# Output of a DFT surrogate (not calculations)

Task: estimate the ML-r2SCAN+rVV10 result for Ra10La5In2Sn4Bi3 in #140.
Answer: bulk modulus B0 28 GPa